compound & method & remark & electron barrier [eV] \\
\hline
film of Ag (100) (Fm-3m) on BaMg$_{2}$Sb$_{2}$ (10-11) (P-3m1) & ML-r2SCAN+rVV10 with HSE06 band edges & this method failed a lab check & 0.41 \\
film of W$_{5}$Si$_{3}$ (101) (I4/mcm) on RuSb$_{2}$ (010) (Pnnm) & ML-r2SCAN+rVV10 with HSE06 band edges & this method failed a lab check & -0.13 \\
film of NbSi$_{2}$ (10-10) (P6$_{2}$22) on LaYO$_{3}$ (100) (Pnma) & ML-r2SCAN+rVV10 with HSE06 band edges & this method failed a lab check & 2.36 \\
film of TiAl$_{3}$ (101) (I4/mmm) on Al$_{2}$O$_{3}$ (01-12) (R-3c) & ML-r2SCAN+rVV10 with HSE06 band edges & this method failed a lab check & 3.28 \\
R-3m PtTe(0001) on P-3m1 SnSe2(0001) & ML-r2SCAN+rVV10 with HSE06 band edges & this method failed a lab check & 0.15 \\
film of RhSi (100) (P2$_{1}$3) on As$_{2}$Se$_{3}$ (010) (P2$_{1}$/c) & ML-r2SCAN+rVV10 with HSE06 band edges & this method failed a lab check & 0.98 \\
I4/mmm WSi2(101) on F-43m ZnO(110) & ML-r2SCAN+rVV10 with HSE06 band edges & this method failed a lab check & -0.12 \\
film of TiSe$_{2}$ (0001) (P-3m1) on SnSe (100) (Pnma) & ML-r2SCAN+rVV10 with HSE06 band edges & this method failed a lab check & 1.04 \\